Estimates, from a fitted model

For each compound: ML-estimated band gap [eV]; ML-estimated formation enthalpy [eV atom⁻¹]; ML-estimated average volume per atom [Å^3]; ML-estimated highest zone-centre phonon frequency [cm⁻¹]
BeAg₂SnTe₄: 0.9 -0.21 29 461
BaPr₂Zn₀.₉₉Hg₀.₀₁S₅: 2.6 -2.10 24 362
Ge₀.₉Sn₀.₁S: 1.5 -0.35 22 336
LiMn₀.₄Mg₀.₆O₃: 1.8 -1.93 9.9 811
SPtF: 1.4 -0.82 16.2 466
AlPSe₄ (#2): 2.3 -0.53 27 491
Ti₀.₈Si₀.₂Se₂: 0.26 -1.08 22 442
Cu₃MnNb₂S₉ (#164): 1.4 -0.79 21 462